crystal  space group  case  theory  surface energy per unit area [J m-2]
(110)-oriented Ca3Ga2Si3O12 garnet surface  -  -  ML-r2SCAN meta-GGA  1.80
(001)-oriented Y4Co5Ru surface  C2  -  ML-r2SCAN meta-GGA  1.31
(01-12)-oriented Ti4Sn2CN surface  P-3m1  -  ML-r2SCAN meta-GGA  1.49
Nd3AlGe3  Cmcm  (100) surface  ML-r2SCAN meta-GGA  1.00